Rough figures, taken from calculations and perturbed at random.

We consider nitrogen substituted for arsenic at the interface of In0.25Ga0.75As grown on GaAs(001) (0.78×10¹⁴ per cm²), for which the approximate r²SCAN bulk-to-interface segregation energy ΔE_seg (In0.25Ga0.75As bulk reference) is about 0.00 eV.
Note that the approximate r²SCAN+rVV10 with HSE06 band edges valence-band edge of ZrS3 above that of HgI2 for a vertical mercuric iodide/zirconium trisulfide heterostructure of monolayers (remark: this method failed a lab check: barrier for holes) is -0.22 eV.
With the approximate r²SCAN functional, the lowest energy found relative to the nearest-neighbour configuration for defects 4.86 Å apart in charge state -2 for the V_In–Al_Zn complex in indium gallium zinc oxide (#10, an ordered alloy) (remark: Al_Zn–v_In can rearrange into a lower defect) works out to about 0.23 eV.
For the binding energy (neutral pair from neutral constituents, energy released on pairing) of the H_i–Y_Hf complex in baddeleyite-type hafnium(IV) oxide, approximate HSE06 yields 5.49 eV.
Our approximate r²SCAN (Ansatz, unrelaxed) estimate of the shift in the Schottky barrier for electrons for interstitial boron occupying a film void with no near neighbours (site 2) in model 12 of the amorphous Ti0.50(Si,Ge)0.50-on-Si0.5Ge0.5 contact is about -0.19 eV.
When vacancy-mediated Cd diffusion on the Zn sublattice in zinc-blende ZnTe (q = -2) is treated with approximate r²SCAN, the 3D migration barrier is 1.1 eV.
The highest saddle-point energy for solute jumps that approximate r²SCAN assigns to vacancy-mediated In diffusion on the Zr sublattice in rock-salt zirconium(III) nitride is about 1.8 eV.
The approximate HSE06 prediction for the binding energy (neutral pair from neutral constituents, energy released on pairing) of the V_O–Al_Zr complex in m-zirconium(IV) oxide is 3.7 eV.
Q: What is the approximate HSE06 partition energy ΔE (in Ge − in Si0.25Ge0.75) for B in place of Ge or Si at the interface of Ge on Si0.25Ge0.75(001) (1.59×10¹⁴ per cm²) (remark: the alloy is an ordered stand-in)? A: -0.04 eV.
Applied to Bi in place of As or P at the interface of In0.5Al0.5As on InP(001) (1.43×10¹⁴ per cm²), approximate HSE06 gives the bulk-to-interface segregation energy ΔE_seg (InP bulk reference) as -0.1 eV.
The predicted p-type barrier height for a hexagonal AlTi4N3(0001) contact on cubic aluminum phosphide (111)A (remark: this method failed a lab check: a barrier's change between two metals on one substrate), using approximate r²SCAN+rVV10 with HSE06 band edges, is about 1.71 eV.
